ML-DFT-HSE06 predicts that CrZn2YAs2S12 [P4_2nm] has a high-frequency dielectric constant ε_∞ of 5.3.